README: all listed values are machine-learned estimates of what the stated method would give and should not be cited as calculations or measurements. Some random noise has been added.

Note on the 1NN complex of the Li interstitial with vanadium substituting for Si in SiC (P63mc) (remark: all defects neutral): binding energy with ML-predicted HSE06 is 1.3 eV.
For reference, the ML-predicted HSE06 binding energy (energy released when two neutral defects form a neutral pair) for germanium containing substitutional Sr and a substitutional Mn atom as nearest neighbours is about 1.40 eV.
Density functional theory with ML-predicted r2SCAN puts the interfacial work of separation for Ir(001) on bismite-type Bi2O3(010) with 9.9e14 F atoms per square centimetre where the two meet (remark: not checked against measurements) at 0.5 J/m².
Turning to an interstitial Zn atom at the junction of Sr5Ge3 and Si(110) (remark: an idealized interface), the ML-predicted r2SCAN best-site segregation energy amounts to about -2.5 eV.
The ML-predicted r2SCAN result for the relaxed work of separation of the CuAu(101)/TaSi2(11-21) (C40 structure) interface with Mn at 1/2 monolayer coverage (remark: not checked against measurements) is 2.56 J/m².
Note on one Mn atom in place of a host La atom with an extra Cr atom between lattice sites as its nearest neighbour in hexagonal La2O3: binding energy (cost of moving the two defects far apart, all species neutral) with ML-predicted HSE06 is about 4.01 eV.
